Approximate values from a learned model (not first-principles results):

CdSnSbP (Cc), In on Cd's site | ML-r²SCAN+rVV10 with HSE06 band edges (remark: further charges may be stable) | (+1/0) defect level below the bottom of the conduction band: 0.00 eV
Be6IrPd5 (R3) | ML-DFT-r2SCAN | reflectance at 450 nm: 51.9 %
hexagonal Au₃Al (P6̄m2) | ML-DFT-r2SCAN | worst-axis ρ0λ: 13.3 ×10⁻¹⁶ Ω m²
LaMg2AuGa (I4mm) | ML-DFT-r2SCAN | stiffness coefficient c11: 92 GPa
monoclinic BaSiMn₂S₆ (C2/c) | ML-r²SCAN+rVV10 shifted to the HSE06 gap | Abbe no.: 7.5
cubic YIr₂ (Fd3̄m), (100) surface | ML-DFT-r2SCAN | mean in-plane tensile surface stress: 2.32 N/m
orthorhombic Fe₂GaSe₂ (Cmmm) | ML-DFT-r2SCAN | FM stabilisation energy against the most favourable competing order: -37 meV per magnetic atom
rhombohedral Cs₂Pb(SH)₆ (R3̄) | ML-DFT-HSE06 | predicted smallest valence-to-conduction band separation at the same k-point: 2.25 eV